Estimates, from a fitted model

For each compound: ML-estimated band gap E_g [eV]; ML-estimated optical dielectric constant
K2Si2Pd 1.4, 8.0
Sn0.92Cd0.08O2 3.8, 3.95
AgCr0.95Y0.05Te2 0.12, 14.5
SnFeAg2Se4 (I-42m, no. 121) 1.0, 9.5
Cu4Ba(SiS3)2 2.7, 6.2
PbTe0.55Se0.315S0.035O0.1 0.38, 23.7
Ce0.96Lu0.04O2 3.2, 5.5
Ba0.94Sr0.06Y2Te4 1.5, 7.5